Machine-learning estimates, not calculations

Compound & Theory & Remark & Work of separation [J m⁻²] \\
\hline
Fm-3m Ir(100) on Fm-3m ThN(100) & estimated r²SCAN+rVV10 & - & 3.9 \\
hexagonal NbN(10-11) covered by IrGe4(10-10) & estimated r²SCAN+rVV10 & - & 3.3 \\
SmSI(0001) covered by Ni3S2(10-11) & estimated r²SCAN+rVV10 & this method failed a lab check: work of separation & 0.3 \\
Li2Se(111) covered by Ru7B3(0001) & estimated r²SCAN+rVV10 & this method failed a lab check: work of separation & 1.5 \\
Co(0001) bonded to zircon-structured YPO4(100) & estimated r²SCAN+rVV10 & this method failed a lab check: a work of adhesion's change between two substrates & 0.8 \\
Ru5Si3(010) covered by ScGe(010) & estimated r²SCAN+rVV10 & - & 3.6 \\
CoB(001) covered by WN(10-10) & estimated r²SCAN+rVV10 & - & 2.4 \\
P63/mmc NbSe2(0001) on Pmc21 AlInN2(100) [wurtzite (11-20)] & estimated r²SCAN+rVV10 & this method failed a lab check: work of separation & 0.7 \\